Within ML-r²SCAN+U, NaAsF₄ (P2₁/c) is found to have a universal anisotropy index of 1.6.